A fitted model's guesses (not calculations):

- LaBr₃(101̄1) (P6₃/m)/GaP(110) (F4̄3m): ML-r2SCAN+rVV10 (remark: this method failed a lab check) ideal work of separation (W_sep) 0.33 J/m²
- BaCO₃(001) (Pnma)/TiSi(210) (Pnma): ML-r2SCAN+rVV10 (remark: this method failed a lab check) ideal work of separation (W_sep) 0.69 J/m²
- Imma Zn2SnO4(101) [spinel (111)] on P63/mmc CaIn2P2(0001): ML-r2SCAN+rVV10 (remark: this method failed a lab check) ideal work of separation (W_sep) 1.77 J/m²
- LaH₂(110) (Fm3̄m)/TiSi₂(010) (Cmcm): ML-r2SCAN+rVV10 (remark: this method failed a lab check) ideal work of separation (W_sep) 2.28 J/m²